compound, symmetry, case, functional, remark, transition level above valence band (+1/0) [eV]
MgO, P63mc, Mg vacancy, ML-PBE0, further charges may be stable, 1.2
cubic antiperovskite Sr3BiN, -, Se_{Bi}, ML-r2SCAN+rVV10 with HSE06 band edges, further charges may be stable, 0.9
magnesium arsenide MgAs2, P43212, S_{As}, ML-r2SCAN with HSE06 band edges, further charges may be stable, 1.1
aluminum tin oxide Al4SnO7, Pmn21, Pd_{Sn}, ML-r2SCAN with HSE06 band edges, further charges may be stable, 0.7
As1 P1 Sn1 Zn1, Cc, V_{P}, ML-DD-RSH-CAM, further charges may be stable, 0.5
ZnGeP2, I-42d, P on Ge's site, ML-r2SCAN with HSE06 band edges, further charges may be stable, 1.6
ZnGa2O4, Fd-3m, Cl on O's site, ML-r2SCAN with HSE06 band edges, further charges may be stable, 4.4
Mg2TeSe, I-42d, Te vacancy, ML-DD-RSH-CAM, further charges may be stable, 2.2